AuPt deposited on a-ZrO2 by ML-r2SCAN (remark: a learned potential made the glass; this method failed a lab check) → effective metal work function 5.02 eV
Nb3Si on amorphous HfO2 with 7 O/nm² between them by ML-r2SCAN (remark: a learned potential made the glass; this method failed a lab check) → effective metal work function 4.21 eV
CoW3 deposited on a-HfO2 by ML-r2SCAN (remark: a learned potential made the glass; this method failed a lab check) → effective metal work function 3.96 eV
VSi on amorphous HfO2 by ML-r2SCAN (remark: a learned potential made the glass; this method failed a lab check) → effective metal work function 4.02 eV
crystalline TaC deposited on a-Al2O3, with 2 interfacial O atoms per nm² by ML-r2SCAN (remark: a learned potential made the glass; this method failed a lab check) → effective metal work function 4.93 eV
Pt3La on amorphous HfO2 by ML-r2SCAN (remark: a learned potential made the glass; this method failed a lab check) → effective metal work function 4.12 eV
Al3Hf deposited on a-ZrO2, with 4.5 interfacial O atoms per nm² by ML-r2SCAN (remark: a learned potential made the glass; this method failed a lab check) → effective metal work function 3.60 eV
crystalline Al3Mo on amorphous ZrO2 by ML-r2SCAN (remark: a learned potential made the glass; this method failed a lab check) → effective metal work function 3.69 eV
CaRu on amorphous SiO2 by ML-r2SCAN (remark: a learned potential made the glass; this method failed a lab check) → effective metal work function 3.01 eV
Ba3Ta deposited on a-HfO2 by ML-r2SCAN (remark: a learned potential made the glass; this method failed a lab check) → effective metal work function 3.25 eV
TaPd deposited on a-Al2O3 by ML-r2SCAN (remark: a learned potential made the glass; this method failed a lab check) → effective metal work function 4.31 eV
CdTi deposited on a-Al2O3 by ML-r2SCAN (remark: a learned potential made the glass; this method failed a lab check) → effective metal work function 3.74 eV